Properties predicted by machine learning (not first-principles results)

With ML-r²SCAN, we obtain for the Ir3 Mg4 Se1(101) surface [I4/mmm, No. 139] a work function of 3.98 eV.

With ML-r²SCAN, we obtain for Br2 Hf2 O3 [I4mm, No. 107] an E_f of -2.96 eV atom⁻¹.

Calculations on S_i in Ag1 Al1 S1 Se1 [Cc, No. 9] with ML-r²SCAN+rVV10 with HSE06 band edges (remark: further charges may be stable) yield a (0/+) charge transition level above the VBM of 0.43 eV.

With ML-r²SCAN+rVV10, we obtain for amorphous 46Al2O3·39.4HfO2·14.6SiO2 (remark: a learned potential made the glass) a ΔE_form of -3.34 eV atom⁻¹.

Calculations on the Po4 Pt1 Se8 Tl2(001) surface [P-1, No. 2] with ML-r²SCAN+rVV10 yield a surface energy of 0.23 J/m².

With ML-GGA-PBEsol, we obtain for Ca3 N6 Ti2 V1 [P2_1/m, No. 11] a compression modulus of 140 GPa.

With ML-r²SCAN+rVV10 with HSE06 band edges, we obtain for the monolayer platinum diselenide/tin(101) interface (remark: this method failed a lab check) a Schottky barrier to the conduction band of 0.73 eV.

Calculations on Ba8 H1 P5 [I-4, No. 82] with ML-r²SCAN+rVV10 yield an effective hole mass of 1.32 m₀.

Calculations on Ag2CuAsO4 [P1] with ML-DD-r²SCANH with spin-orbit coupling yield an estimated bandgap of 1.38 eV.

With ML-RPBE, we obtain for the (20-1) surface of Na2ErGaS4 [Cm] an oxygen adsorption energy calculated with the RPBE functional of 1.36 eV.

With ML-HSE, we obtain for Ag8Zn [I4/mmm] an estimated bandgap of 0.00 eV.

With ML-HSE06+SOC, we obtain for an In0.375Ga0.625Sb/In0.125Al0.875Sb heterostructure, strained to InAs (001) (remark: this method failed a lab check) a valence band offset ΔE_v (positive if lower in In0.125Al0.875Sb) of 0.46 eV.